# Estimates from a network trained on simulations for possibly hypothetical materials (not calculations)

Q: What does ML-r²SCAN give for a dilute Ca solute in hexagonal aluminium (Al) (P63/mmc, No. 194)?
A: The ΔH_sol (elemental solute reference) is 0.2 eV.

Q: What does ML-r²SCAN+rVV10 give for a R-3m RbLuS2(0001)/I4/mmm XeF2(110) stack (remark: this method failed a lab check)?
A: The W_sep is 0.5 J/m^2.